ML estimates.

Within ML-r2SCAN with HSE06's shift, a-Si-Nb-Al-O-N (cation ratio Si:Nb:Al = 49:33:18, N/(N+O) = 0.43) (remark: a learned potential made the glass; this method failed a lab check) is found to have an estimated Tauc gap of 3.40 eV. Within ML-r2SCAN with HSE06's shift, a-Ge–Te–Se (33 at.% Ge, 20 at.% Te and 47 at.% Se) (remark: a learned potential made the glass; this method failed a lab check) is found to have an estimated Tauc gap of 1.01 eV. Within ML-r2SCAN with HSE06's shift, amorphous tin silicon oxide (Si/(Sn+Si) = 0.12) (remark: a learned potential made the glass; this method failed a lab check) is found to have an estimated Tauc gap of 2.41 eV. a-Si-Ba-La-O-N (cation ratio Si:Ba:La = 73:19:8, N/(N+O) = 0.34) was studied in ML-r2SCAN with HSE06's shift (remark: a learned potential made the glass; this method failed a lab check), where its estimated Tauc gap equals 4.94 eV. Within ML-r2SCAN with HSE06's shift, amorphous Zr86B14 oxynitride with 29% N (remark: a learned potential made the glass; this method failed a lab check) is found to have an estimated Tauc gap of 3.49 eV. Within ML-r2SCAN with HSE06's shift, a-La0.53Hf0.47Ox (remark: a learned potential made the glass; this method failed a lab check) is found to have an estimated Tauc gap of 5.37 eV. Within ML-r2SCAN with HSE06's shift, amorphous Au82Si9Y9 oxide (remark: a learned potential made the glass; this method failed a lab check) is found to have an estimated Tauc gap of 3.19 eV. amorphous Sb49As8Si43 was studied in ML-r2SCAN with HSE06's shift (remark: a learned potential made the glass; this method failed a lab check), where its estimated Tauc gap equals 0.48 eV. Within ML-r2SCAN with HSE06's shift, a-Ta–Zr–Se (25 at.% Ta, 6 at.% Zr and 69 at.% Se) (remark: a learned potential made the glass; this method failed a lab check) is found to have an estimated Tauc gap of 1.92 eV. Within ML-r2SCAN with HSE06's shift, a-Si-B-Al-O-N (cation ratio Si:B:Al = 68:18:14, N/(N+O) = 0.63) (remark: a learned potential made the glass; this method failed a lab check) is found to have an estimated Tauc gap of 4.87 eV. a-LaHfOx (La:Hf = 86:14) was studied in ML-r2SCAN with HSE06's shift (remark: a learned potential made the glass; this method failed a lab check), where its estimated Tauc gap equals 5.00 eV. Within ML-r2SCAN with HSE06's shift, amorphous Ge43As26Se14Ba17 (remark: a learned potential made the glass; this method failed a lab check) is found to have an estimated Tauc gap of 0.90 eV. Within ML-r2SCAN with HSE06's shift, amorphous Ti59As35Nb6 oxide (remark: a learned potential made the glass; this method failed a lab check) is found to have an estimated Tauc gap of 4.15 eV. Within ML-r2SCAN with HSE06's shift, a-Hf-Nb-O-N (cation ratio Hf:Nb = 80:20, N/(N+O) = 0.18) (remark: a learned potential made the glass; this method failed a lab check) is found to have an estimated Tauc gap of 3.55 eV. amorphous Sn9In10Se78Te3 was studied in ML-r2SCAN with HSE06's shift (remark: a learned potential made the glass; this method failed a lab check), where its estimated Tauc gap equals 1.12 eV. a-Al0.58Ti0.36La0.06Ox was studied in ML-r2SCAN with HSE06's shift (remark: a learned potential made the glass; this method failed a lab check), where its estimated Tauc gap equals 4.34 eV. Within ML-r2SCAN with HSE06's shift, a-Ge–Te–S (16 at.% Ge, 41 at.% Te and 43 at.% S) (remark: a learned potential made the glass; this method failed a lab check) is found to have an estimated Tauc gap of 0.94 eV. Within ML-r2SCAN with HSE06's shift, amorphous Hf55Ti30Y15 oxynitride with 50% N (remark: a learned potential made the glass; this method failed a lab check) is found to have an estimated Tauc gap of 3.08 eV. Within ML-r2SCAN with HSE06's shift, amorphous Ti58La33Cr9 oxide (remark: a learned potential made the glass; this method failed a lab check) is found to have an estimated Tauc gap of 4.13 eV. Within ML-r2SCAN with HSE06's shift, amorphous Sn70In16Y14 oxide (remark: a learned potential made the glass; this method failed a lab check) is found to have an estimated Tauc gap of 2.53 eV. a-Ge–Te–Se (7 at.% Ge, 64 at.% Te and 29 at.% Se) was studied in ML-r2SCAN with HSE06's shift (remark: a learned potential made the glass; this method failed a lab check), where its estimated Tauc gap equals 0.66 eV. a-Hf0.69Pb0.25Al0.06Ox was studied in ML-r2SCAN with HSE06's shift (remark: a learned potential made the glass; this method failed a lab check), where its estimated Tauc gap equals 3.87 eV. Within ML-r2SCAN with HSE06's shift, amorphous Al74Si16Zn10 oxynitride with 39% N (remark: a learned potential made the glass; this method failed a lab check) is found to have an estimated Tauc gap of 4.26 eV. a-Zr0.72Al0.2Y0.08Ox was studied in ML-r2SCAN with HSE06's shift (remark: a learned potential made the glass; this method failed a lab check), where its estimated Tauc gap equals 5.22 eV.